# Neural-network predictions (not first-principles results)

We ran ML-r²SCAN+rVV10 on W0.63Pb0.37O1.79N0.32 glass (remark: a learned potential made the glass) and found that its formation energy is -1.98 eV/atom.
We ran ML-r²SCAN+rVV10 with HSE06 band edges on a NiTe2 contact to 1L-WSSe (Se side down) (remark: this method failed a lab check) and found that its electron barrier is 1.25 eV.
When the LiNbO3(11−20)/Pb(111) interface is calculated with ML-r²SCAN+rVV10 (remark: this method failed a lab check), the work of separation is 0.36 J/m².
We ran ML-r²SCAN with HSE06 band edges on WSi2 on CdTe(001) (remark: this method failed a lab check) and found that its electron barrier is 0.42 eV.